amorphous HfO<sub>2</sub>–Ni<sub>3</sub>V interface by ML-r2SCAN (remark: a learned potential made the glass) -> unrelaxed work of separation 2.33 J/m2
amorphous HfO<sub>2</sub>–largely disordered BeHf interface, with 4.5 O/nm² at the interface by ML-r2SCAN (remark: a learned potential made the glass) -> unrelaxed work of separation 3.71 J/m2
amorphous ZrO<sub>2</sub>–Zr interface by ML-r2SCAN (remark: a learned potential made the glass) -> unrelaxed work of separation 4.24 J/m2
Pt3Sr on amorphous ZrO2 by ML-r2SCAN (remark: a learned potential made the glass) -> unrelaxed work of separation 2.09 J/m2
amorphous HfSiO<sub>4</sub>–largely disordered NiSi interface, with 7 O/nm² at the interface by ML-r2SCAN (remark: a learned potential made the glass) -> unrelaxed work of separation 2.16 J/m2
amorphous Al<sub>2</sub>O<sub>3</sub>–MoSi interface by ML-r2SCAN (remark: a learned potential made the glass) -> unrelaxed work of separation 1.13 J/m2
amorphous Al<sub>2</sub>O<sub>3</sub>–MoRu interface by ML-r2SCAN (remark: a learned potential made the glass) -> unrelaxed work of separation 2.08 J/m2
amorphous HfO<sub>2</sub>–crystalline RhW interface by ML-r2SCAN (remark: a learned potential made the glass) -> unrelaxed work of separation 2.60 J/m2
crystalline BeAlC2 on amorphous ZrO2 by ML-r2SCAN (remark: a learned potential made the glass) -> unrelaxed work of separation 3.45 J/m2
amorphous HfSiO<sub>4</sub>–ZrPt interface by ML-r2SCAN (remark: a learned potential made the glass) -> unrelaxed work of separation 2.19 J/m2
amorphous SiO<sub>2</sub>–Ga<sub>3</sub>Pt interface by ML-r2SCAN (remark: a learned potential made the glass) -> unrelaxed work of separation 0.14 J/m2
amorphous Al<sub>2</sub>O<sub>3</sub>–crystalline RuZrC<sub>2</sub> interface by ML-r2SCAN (remark: a learned potential made the glass) -> unrelaxed work of separation 1.50 J/m2